ML-r²SCAN+rVV10 gives ML BiOBr in contact with Fe(100) a unrelaxed work of separation of 0.62 J/m².

ML-r²SCAN+rVV10 predicts that monolayer MoSSe (Se side down) on HfSiS has a unrelaxed work of separation of 0.30 J/m².

ML-r²SCAN+rVV10 predicts that ML MoSe₂ in contact with VTe₂ has a unrelaxed work of separation of 0.30 J/m².

ML-r²SCAN+rVV10 predicts that ML WSi₂N₄ in contact with AuIn₂(111) has a unrelaxed work of separation of 0.30 J/m².

ML-r²SCAN+rVV10 predicts that monolayer PdSe2 on NiSi2(111) has a unrelaxed work of separation of 1.84 J/m².

ML-r²SCAN+rVV10 gives monolayer BiOCl on Cd(0001) a unrelaxed work of separation of 0.31 J/m².

ML-r²SCAN+rVV10 gives ML SnSe₂ in contact with TaC(100) a unrelaxed work of separation of 1.24 J/m².

ML-r²SCAN+rVV10 gives ML PtSe₂ in contact with NiSi₂(110) a unrelaxed work of separation of 0.50 J/m².

ML-r²SCAN+rVV10 gives ML α-In₂Se₃ (tetrahedral In down) in contact with Fe(110) a unrelaxed work of separation of 3.77 J/m².

ML-r²SCAN+rVV10 predicts that ML PbI₂ in contact with TaN(110) has a unrelaxed work of separation of 2.37 J/m².

ML-r²SCAN+rVV10 predicts that ML SnS₂ in contact with ZrC(100) has a unrelaxed work of separation of 0.92 J/m².

ML-r²SCAN+rVV10 predicts that ML WSe₂ in contact with Hf(0001) has a unrelaxed work of separation of 1.67 J/m².

ML-r²SCAN+rVV10 gives ML BiOBr in contact with Os(0001) a unrelaxed work of separation of 0.50 J/m².

ML-r²SCAN+rVV10 gives ML GeSe in contact with Cu(110) a unrelaxed work of separation of 1.83 J/m².

ML-r²SCAN+rVV10 predicts that monolayer HfSe2 on IrTe2 has a unrelaxed work of separation of 0.28 J/m².

ML-r²SCAN+rVV10 gives ML ZrNCl in contact with ZrSiTe a unrelaxed work of separation of 0.22 J/m².

ML-r²SCAN+rVV10 predicts that ML BiOBr in contact with VS₂ has a unrelaxed work of separation of 0.25 J/m².

ML-r²SCAN+rVV10 predicts that ML WSe₂ in contact with Ru(11-20) has a unrelaxed work of separation of 1.42 J/m².

ML-r²SCAN+rVV10 predicts that ML WSSe (S side down) in contact with Ag(111) has a unrelaxed work of separation of 0.65 J/m².

ML-r²SCAN+rVV10 gives ML SnSe₂ in contact with Ru(0001) a unrelaxed work of separation of 5.22 J/m².

ML-r²SCAN+rVV10 gives ML ZrNCl in contact with Cr(110) a unrelaxed work of separation of 0.88 J/m².

ML-r²SCAN+rVV10 predicts that ML SnSe in contact with Cd(0001) has a unrelaxed work of separation of 0.56 J/m².

ML-r²SCAN+rVV10 gives ML MoSi₂N₄ in contact with CoSi₂(111) a unrelaxed work of separation of 0.34 J/m².

ML-r²SCAN+rVV10 predicts that ML GaSe in contact with Ru(10-11) has a unrelaxed work of separation of 1.23 J/m².

ML-r²SCAN+rVV10 predicts that ML ZrNCl in contact with In(001) has a unrelaxed work of separation of 0.29 J/m².

ML-r²SCAN+rVV10 predicts that ML Sb₂Te₃ in contact with NiSi₂(111) has a unrelaxed work of separation of 0.59 J/m².

ML-r²SCAN+rVV10 gives ML MoSSe (Se side down) in contact with TiSe₂ a unrelaxed work of separation of 0.28 J/m².

ML-r²SCAN+rVV10 predicts that ML BiOCl in contact with Ti(11-20) has a unrelaxed work of separation of 4.32 J/m².

ML-r²SCAN+rVV10 gives ML phosphorene in contact with Sb(01-12) a unrelaxed work of separation of 0.40 J/m².

ML-r²SCAN+rVV10 gives monolayer α-In2Se3 (octahedral In down) on Bi(01-12) a unrelaxed work of separation of 0.38 J/m².

ML-r²SCAN+rVV10 gives ML SnO in contact with Nb₂CS₂ a unrelaxed work of separation of 0.27 J/m².

ML-r²SCAN+rVV10 predicts that ML arsenene in contact with Sn(101) has a unrelaxed work of separation of 0.39 J/m².